# Output of a DFT surrogate

When ZrSi on CdTe(110) is calculated with ML-r²SCAN with HSE06 band edges (remark: this method failed a lab check), the n-SBH is 0.12 eV.
When NiHf4(VO4)6 (R-3, no. 148) is calculated with ML-DFT (r2SCAN) (remark: without LO-TO splitting), the highest-frequency Γ mode without LO–TO splitting is 1031 cm-1.
We ran ML-DFT (r2SCAN) on Ag3Zn6Ga2 (C2/m, no. 12) and found that its ħω_p is 6.59 eV.
We ran ML-hybrid DFT (HSE06) on SnMoPbWO10 (R3, no. 146) and found that its estimated energy band gap is 3.12 eV.